Estimates for ideal, clean interfaces

crystal & method & remark & work of separation [J/m²] \\
\hline
magnesium germanium nitride (100)/hexagonal gallium nitride (10-10) junction & ML-predicted r2SCAN+rVV10 & - & 4.04 \\
Im-3m Fe(100) on Pnma TlF3(101) & ML-predicted r2SCAN+rVV10 & this method failed a lab check: work of separation & 3.28 \\
tantalum nitride (11-20) (P-6m2)/zinc metagermanate (0001) junction & ML-predicted r2SCAN+rVV10 & this method failed a lab check: work of separation & 2.08 \\
Pnma BaCu2Se2(101) on P63mc CdS(0001)A & ML-predicted r2SCAN+rVV10 & - & 1.3 \\